Surrogate-model predictions

Calculations on a film of MgPd(100) (Pm-3m) on K2O(111) (Fm-3m) with ML-predicted r2SCAN+rVV10 (remark: this method failed a lab check: work of separation) yield a separation work of 0.6 J m-2.

With ML-predicted r2SCAN+rVV10, we obtain for a film of Dy2O3(110) (Ia-3) on GdGaO3(100) (Pnma) a separation work of 1.97 J m-2.

Calculations on a film of TmAu(100) (Pm-3m) on Zr3GeO8(001) (I-42m) with ML-predicted r2SCAN+rVV10 (remark: this method failed a lab check: work of separation) yield a separation work of 3.31 J m-2.

Calculations on a film of Ti3AlC2(0001) (P6_3/mmc) on HoHg(111) (Pm-3m) with ML-predicted r2SCAN+rVV10 yield a separation work of 3.06 J m-2.

Calculations on a film of BN(0001) (P6_3/mmc) on PdP2O6(010) (Pmna) with ML-predicted r2SCAN+rVV10 yield a separation work of 0.31 J m-2.

With ML-predicted r2SCAN+rVV10, we obtain for P21/m TaSe3(10-2) on P4132 Ta3Al2C(110) a separation work of 1.87 J m-2.

With ML-predicted r2SCAN+rVV10, we obtain for a film of BaAgP(0001) (P6_3/mmc) on GaAs(111)A (F-43m) a separation work of 0.6 J m-2.

With ML-predicted r2SCAN+rVV10, we obtain for a film of ZrTe3(001) (P2_1/m) on TiB2(0001) (P6/mmm) a separation work of 2.75 J m-2.

Calculations on a film of BaAg5(10-10) (P6/mmm) on MgF2(100) (P4_2/mnm) with ML-predicted r2SCAN+rVV10 (remark: this method failed a lab check: work of separation) yield a separation work of 0.61 J m-2.

With ML-predicted r2SCAN+rVV10, we obtain for Pnma Pt3Ge2(100) on Pnnm Pd2B(110) a separation work of 2.81 J m-2.

With ML-predicted r2SCAN+rVV10, we obtain for P21/c MoO2(10-1) on R-3m NaHF2(11-20) (remark: this method failed a lab check: work of separation) a separation work of 0.72 J m-2.

Calculations on Rh(111) on N-ended Ta2N(−12−11) (ε-Fe2N structure) with ML-predicted r2SCAN+rVV10 (remark: this method has passed no lab check, and failed one on pairs that react) yield an ideal work of separation (W_sep) of 4.45 J m-2.